{"compound": "Zn₃(AsO₄)₂", "space_group": "P2₁/c, #14", "method": "ML-HSE06", "electronic permittivity": 3.06}